Output of a DFT surrogate for possibly hypothetical materials (not calculations).

ML-r²SCAN run on monoclinic Ga2ScCu2AgO6 (C2/m, No. 12) finished: shear modulus μ = 51 GPa
ML-r2SCAN+rVV10 with HSE06 band edges run on CuZn(110) on HfSiO4(101) (zircon structure) finished: Schottky barrier height for electrons = 3.51 eV
ML-r2SCANh run on trigonal BeNa2GeAs2 (P3m1, No. 156) finished: total (electronic + ionic) dielectric constant = 12.6
ML-r²SCAN run on Bi4Ir3Al (P4/mmm) finished: free-carrier plasma frequency = 3.83 eV
ML-r²SCAN run on Ba9Hf16V8Ga8Ge16C3 (P4mm) finished: shear modulus μ = 45.0 GPa
ML-HSE06 + spin-orbit coupling run on Si0.625Ge0.375/Si0.8125Ge0.1875 heterojunction, coherently strained to (001)-oriented Si0.75Ge0.25 (remark: this method failed a lab check) finished: band offset VBM(first layer) − VBM(second layer) = 0.17 eV
ML-r²SCAN run on orthorhombic AlGa2Ni3 (P2_12_12_1, No. 19), neutral gallium vacancy defect (VGa), Ga-rich finished: energy of formation = 1.59 eV
ML-r²SCAN run on triclinic Sn2BaSi3O9 (P-1, No. 2) finished: total (electronic + ionic) dielectric constant = 10.7
ML-r²SCAN run on (10-12)-oriented hexagonal Mn3CrB8 surface (P6_3/mmc, No. 194) finished: vacuum work function = 4.69 eV
ML-r2SCAN+rVV10 with HSE06 band edges run on Re(0001) on ThO2(111) (fluorite structure) finished: Schottky barrier height for electrons = 2.26 eV
ML-r²SCAN run on amorphous Fe69B20Al7Ge4 (remark: a learned potential made the glass) finished: E_form = -0.01 eV atom⁻¹
ML-r2SCAN+rVV10 run on YDyTe3 (R3m) finished: conduction-band effective mass = 0.61 m_0
ML-r²SCAN run on glassy Si17.2Al13.1Sc4.5Y2.6O58.9N3.8 (remark: a learned potential made the glass) finished: E_form = -3.00 eV atom⁻¹
ML-r2SCAN+rVV10 with HSE06 band edges run on Pnma GeS(100) deposited on R-3 SrPtF6(01-12) finished: band offset VBM(film) − VBM(substrate) = 3.45 eV
ML-r2SCAN+rVV10 run on Td-MoTe2/1L BiOBr finished: unrelaxed separation energy per unit area = 0.21 J/m²
ML-r2SCAN+D3 run on glassy Se-S-Ge-Ga (34 at.% S, 18 at.% Ge and 11 at.% Ga, balance Se) (remark: a learned potential made the glass) finished: estimated bandgap without tail states = 1.79 eV
ML-r2SCAN+rVV10, quasi-harmonic to first order run on trigonal Ag3SrSb2 (P-3m1, No. 164) finished: α_V/3 at 300 K (r2SCAN) = 20.9 ppm/°C
ML-HSE06 run on glassy Si-Al-La-O (cation ratio Si:Al:La = 70:27:3) (remark: a learned potential made the glass) finished: estimated energy gap including band tails = 5.83 eV
ML-r²SCAN run on CdS(000-1) with a TiGe2 overlayer finished: interfacial energy = 0.27 J/m²
ML-r²SCAN run on rhombohedral In3Pt5 (R3m, No. 160) finished: E_f = -0.49 eV atom⁻¹
ML-r²SCAN run on cubic PuBiRb2O6 (Fm-3m, No. 225) finished: effective mass of holes = 1.47 m_0
ML-HSE06 + spin-orbit coupling run on GaAs0.5625Sb0.4375/Al0.0625Ga0.9375As0.75P0.25 heterojunction, coherently strained to (001)-oriented GaAs (remark: this method failed a lab check) finished: band offset VBM(first layer) − VBM(second layer) = 0.71 eV
ML-r2SCAN+rVV10 run on glassy Bi-Pb-O (cation ratio Bi:Pb = 52:48) (remark: a learned potential made the glass) finished: E_form = -1.22 eV atom⁻¹
ML-r²SCAN run on rhombohedral AuZnFe2Sc4 (R-3m, No. 166) finished: free-carrier plasma frequency = 3.84 eV
ML-HSE06 run on Mg5SeS4 (I-4m2), (101) surface, from the bulk band edges finished: E_vac − E_VBM = 6.80 eV
ML-r2SCAN and r2SCAN+rVV10 run on monoclinic Ta6As2RuW18S47 (Cm, No. 8) finished: high-frequency dielectric constant = 11.6
an ML model of a learned potential run on amorphous Si84La16 oxynitride with 23% N finished: ρ = 3.19 g/cm³
ML-r2SCAN with HSE06's shift run on amorphous Si52Mg42N6 oxide (remark: a learned potential made the glass; this method failed a lab check) finished: estimated Tauc band gap = 5.86 eV
ML-HSE06 + spin-orbit coupling run on AlAs0.1875P0.8125/GaAs heterojunction, coherently strained to (001)-oriented AlAs0.3125P0.6875 (remark: this method failed a lab check) finished: band offset CBM(second layer) − CBM(first layer) = 0.42 eV
ML-r2SCAN+rVV10 run on monoclinic Ba3Sb2Se8 (P2_1/c, No. 14) finished: effective mass of holes = 0.94 m_0
ML-r²SCAN run on tetragonal InCo6Mg5 (P4mm, No. 99) finished: free-carrier plasma frequency = 3.72 eV
ML-r2SCAN+rVV10 run on Cmc21 BaMgF4(010) on Amm2 BaTiO3(100) (remark: this method failed a lab check) finished: interface separation energy = 1.03 J/m²